# A fitted model's guesses for real and hypothetical materials (not first-principles results)

Crystal	Method	Remark	Predicted optical gap E_opt from Tauc extrapolation [eV]
Si0.51Ti0.23La0.17Nb0.09O1.96 glass	ML-r2SCAN with HSE06's shift	a learned potential made the glass; this method failed a lab check	4.54